compound	functional	remark	threshold shift [V]
a-SiO$_{2}$/(Ho,Lu)O$_{x}$/a-HfO$_{2}$ (Ho:Lu = 75:25 in the interlayer)	ML-r²SCAN	a learned potential made the glass; this method failed a lab check; the HfO2 is largely crystalline	-0.314
a-SiO$_{2}$/(Ce,Ta)O$_{x}$/a-HfO$_{2}$ (Ce:Ta = 50:50 in the interlayer)	ML-r²SCAN	a learned potential made the glass; this method failed a lab check; the HfO2 is largely crystalline	-0.438
a-SiO$_{2}$/(Ta,Gd)O$_{x}$/a-HfO$_{2}$ (Ta:Gd = 75:25 in the interlayer)	ML-r²SCAN	a learned potential made the glass; this method failed a lab check; the HfO2 is largely crystalline	-0.173
amorphous SiO2/HfO2 with an oxide layer of 50% Ho and 50% Zr	ML-r²SCAN	a learned potential made the glass; this method failed a lab check; the HfO2 is largely crystalline	-0.209
a-SiO$_{2}$/(P,In)O$_{x}$/a-HfO$_{2}$ (P:In = 50:50 in the interlayer)	ML-r²SCAN	a learned potential made the glass; this method failed a lab check; the HfO2 is largely crystalline	-0.263
amorphous SiO2/HfO2 with an oxide layer of 75% Ba and 25% Zr	ML-r²SCAN	a learned potential made the glass; this method failed a lab check; the HfO2 is largely crystalline	-1.134
a-SiO$_{2}$/(Ta,Nb)O$_{x}$/a-HfO$_{2}$ (Ta:Nb = 75:25 in the interlayer)	ML-r²SCAN	a learned potential made the glass; this method failed a lab check; the HfO2 is largely crystalline	-0.207
amorphous SiO2/HfO2 with an oxide layer of 75% La and 25% Mo	ML-r²SCAN	a learned potential made the glass; this method failed a lab check; the HfO2 is largely crystalline	-0.517
a-SiO$_{2}$/(Nb,Lu)O$_{x}$/a-HfO$_{2}$ (Nb:Lu = 75:25 in the interlayer)	ML-r²SCAN	a learned potential made the glass; this method failed a lab check; the HfO2 is largely crystalline	-0.095
a-SiO$_{2}$/(La,Ca)O$_{x}$/a-HfO$_{2}$ (La:Ca = 75:25 in the interlayer)	ML-r²SCAN	a learned potential made the glass; this method failed a lab check; the HfO2 is largely crystalline	-0.736
a-SiO$_{2}$/(Ga,Y)O$_{x}$/a-HfO$_{2}$ (Ga:Y = 75:25 in the interlayer)	ML-r²SCAN	a learned potential made the glass; this method failed a lab check; the HfO2 is largely crystalline	-0.034
(Rb,Y)O$_{x}$-inserted amorphous SiO$_{2}$/HfO$_{2}$ at a cation dose of 3.6×10¹⁴ cm⁻² (50% Rb, 50% Y)	ML-r²SCAN	a learned potential made the glass; this method failed a lab check; the HfO2 is largely crystalline	-1.264